Surrogate-model predictions

HfO2 (space group Pca21), B on Hf's site next to F on O's site by ML-estimated HSE06 (remark: shallow levels aren't counted) => (+/2+) thermodynamic transition level above the valence band edge 0.68 eV